Surrogate-model predictions

Sr3SnO (110) on a Ru2B3 (10-10) substrate
functional: surrogate r2SCAN+rVV10
work of separation: 1.67 J/m²

Si (111) on a PtF4 (110) substrate
functional: surrogate r2SCAN+rVV10
work of separation: 2.85 J/m²

MgCl2 (0001) on a KCl (100) substrate
functional: surrogate r2SCAN+rVV10
work of separation: 0.17 J/m²

InP (111)A on a CaIn2P2 (0001) substrate
functional: surrogate r2SCAN+rVV10
work of separation: 1.38 J/m²

MoC (11-20) on a Ba3P2O8 (0001) substrate
functional: surrogate r2SCAN+rVV10
remark: this method failed a lab check: work of separation
work of separation: 1.1 J/m²

Bi2MgO6 (110) on a K2SnCl6 (110) substrate
functional: surrogate r2SCAN+rVV10
work of separation: 0.39 J/m²

HfRu (111) on an AgCl (100) substrate
functional: surrogate r2SCAN+rVV10
remark: this method failed a lab check: work of separation
work of separation: 2.34 J/m²

YZn (110) on a Co2Si (100) substrate
functional: surrogate r2SCAN+rVV10
work of separation: 3.85 J/m²

interface between Mo (110) and MgB2 (10−11)
functional: surrogate r2SCAN+rVV10
remark: this method has passed no lab check, and failed one on pairs that react
work of separation: 4.01 J/m²

Pm-3n W(100) on Fm-3m NaI(100)
functional: surrogate r2SCAN+rVV10
remark: this method failed a lab check: work of separation
work of separation: 0.66 J/m²

Cu (110) on a LiTa3O8 (110) substrate
functional: surrogate r2SCAN+rVV10
remark: this method failed a lab check: work of separation
work of separation: 0.79 J/m²

Ti9Se2 (010) on a CsPbF3 (110) substrate
functional: surrogate r2SCAN+rVV10
remark: this method failed a lab check: work of separation
work of separation: 1.03 J/m²